Estimated by a model fitted to DFT

[ML-HSE] bixbyite In₂O₃ [Ia3̄], tin substituting for indium adjacent to the vanadium interstitial (remark: shallow levels aren't counted): triple donor level (3+/2+) below Ec = 0.61 eV
[ML-estimated HSE06] cubic diamond (C), Ti-on-C substitution and I occupying one C site on neighbouring sites (remark: shallow levels aren't counted): distance of the +2/+1 level below the conduction band = 3.22 eV
[ML-estimated HSE06] HfZrO4 [Pc], tantalum replacing a hafnium atom paired with zinc at a hafnium site, an ordered alloy (remark: shallow levels aren't counted): depth of the +1/0 level below the CBM = 4.64 eV
[estimated HSE06] zinc-blende BN, Sc at a site normally held by B immediately neighbouring a single N atom replacing B (remark: shallow levels aren't counted): E_C − ε(-1/-2) = 0.48 eV
[ML-predicted HSE06] monoclinic ZrO2, Ta on Zr's site next to Ti on Zr's site (remark: shallow levels aren't counted): -1/-2 thermodynamic level below the CBM = 0.07 eV
[estimated HSE06] fluorite CaF2, nearest-neighbour configuration of one Cl atom in place of a host F atom and the Zn-on-Ca substitution (remark: shallow levels aren't counted): depth of the +4/+3 level below the CBM = 9.16 eV
[ML-HSE06] monoclinic HfO2, C on O's site next to Mn on Hf's site (remark: shallow levels aren't counted): depth of the +5/+4 level below the CBM = 3.85 eV
[estimated HSE06] 4H-SiC [P63mc], magnesium at a silicon site paired with platinum substituting for silicon (remark: shallow levels aren't counted): depth of the -2/-3 level below the CBM = 0.82 eV